## Ac3La2Ta2RhO12 in No. 12, neutral Rh monovacancy, Rh-rich conditions
ML-DFT (r2SCAN) results
formation energy: -0.1 eV

## K2SrV4O12 in No. 125, neutral O monovacancy, O-rich conditions
ML-DFT (r2SCAN) results
formation energy: 4.2 eV

## K2ZrW3O12 in No. 166, neutral O monovacancy, O-rich conditions
ML-DFT (r2SCAN) results
formation energy: 4.8 eV

## MnPdGa2 in No. 139, neutral Mn monovacancy, Mn-rich conditions
ML-DFT (r2SCAN) results
formation energy: 0.4 eV

## Ni2ZnSi in No. 123, neutral Si monovacancy, Si-rich conditions
ML-DFT (r2SCAN) results
formation energy: 0.7 eV

## LaMnPt in P63/mmc, neutral Mn vacancy, Mn-rich
ML-DFT (r2SCAN) results
formation energy: 0.7 eV

## Ag3AsO4 in P63, neutral O vacancy, O-rich
ML-r2SCAN+rVV10 results
formation energy: 1.8 eV

## Ba2NiTaO6 in No. 225, neutral Ni monovacancy, Ni-rich conditions
ML-r2SCAN+U results
formation energy: 4.3 eV

## MgBeS2 in No. 115, neutral Be monovacancy, Be-rich conditions
ML-DFT (r2SCAN) results
formation energy: 5.1 eV

## Zr13Al14 in No. 12, neutral Al monovacancy, Al-rich conditions
ML-DFT (r2SCAN) results
formation energy: 2.3 eV

## Mo3FePtN in No. 198, neutral N monovacancy, N-rich conditions
ML-DFT (r2SCAN) results
formation energy: 2.3 eV

## Ga8As7Sb in F-43m, neutral As vacancy, As-rich
ML-DFT (r2SCAN) results
formation energy: 3.4 eV

## LaTe (lanthanum monotelluride) in No. 225, neutral Te monovacancy, Te-rich conditions
ML-r2SCAN+rVV10 results
formation energy: 4.5 eV

## LiBe2GaO4 in I-42m, neutral Ga vacancy, Ga-rich
ML-DFT (r2SCAN) results
formation energy: 9.5 eV

## HfZn4Ir2 in Cmm2, neutral Zn vacancy, Zn-rich
ML-DFT (r2SCAN) results
formation energy: 1.0 eV

## Al2NiPd in No. 82, neutral Pd monovacancy, Pd-rich conditions
ML-DFT (r2SCAN) results
formation energy: 2.0 eV